| Crystal | Symmetry | System | Theory | Surface formation energy [J/m2] |
|---|---|---|---|---|
| cobalt monosilicide | P2_13 | (100) surface plane | ML-r²SCAN | 2.1 |